Provenance: each value below was estimated by a machine-learned model emulating the named method, and none was calculated or measured. Some random noise has been added.

At the ML-HSE06 level, the neutral complex binding energy for one Ti atom in place of a host Ge atom paired with a substitutional La atom at nearest-neighbour distance in germanium is about 1.9 eV.
If you need the interstitial trapping energy for germanium containing one C atom in an interstitial position attached to a dopant-vacancy complex of composition CV (remark: all defects neutral), ML-HSE06 gives 3.7 eV.
ML-HSE06 | S occupying one Si site in the first coordination shell of substitutional Au in Si (Fd-3m) | neutral complex binding energy | 2.3 eV
For one Fe atom in place of a host Ge atom with the H interstitial as its nearest neighbour in germanium (remark: all defects neutral), the pairwise binding energy expected from ML-HSE06 is 2.2 eV.
For reference, the ML-HSE06 pair binding energy for a defect pair in SiGe, ordered as zinc blende (the real alloy is random) with substitutional Li on the Si site next to the Si vacancy (remark: all defects neutral) is 1.9 eV.
Evaluating the defect binding energy (pair and separate parts all uncharged, positive means bound) for a defect pair in SiGe (F-43m) with W at an interstitial site next to the Na interstitial with ML-HSE06 gives 1.19 eV.
Density functional theory with ML-HSE06 puts the association energy (energy released on pairing, with all species neutral) for one Br atom in place of a host Si atom next to Na on a host lattice site in silicon at 3.3 eV.
The defect-defect binding energy for a single Li atom replacing Ge immediately neighbouring the Nb interstitial in SiGe (remark: all defects neutral), according to ML-HSE06, is 2.9 eV.
Estimated capture energy (drop in energy on adding one neutral interstitial to the neutral cluster) for a monovacancy with one Ge substituted in its first shell in silicon with a single Ta interstitial attached (ML-HSE06): about 3.07 eV.
In ML-HSE06, the binding energy associated with substitutional Sc on the Ge site paired with Zn substituting for Si at nearest-neighbour distance in SiGe (remark: all defects neutral) is 1.59 eV.
Within the ML-HSE06 approximation, the incremental binding energy (separate cluster and interstitial minus the combined complex, all neutral) for an interstitial vanadium atom trapped by a vacancy with two In on neighbouring lattice sites in Ge takes the value about 1.96 eV.
In the ML-HSE06 description of the first-neighbour pair formed by a substitutional Pt atom and Ga on a host lattice site in germanium, the neutral-pair binding energy (positive when the pair is more stable than its separate neutral parts) is 0.3 eV.
Q: What is the ML-HSE06 pair binding strength (energy by which the neutral pair lies below its separate neutral constituents) for an interstitial Ru atom next to the As_Si substitutional defect in SiGe, ordered as zinc blende (the real alloy is random)? A: about -0.05 eV.
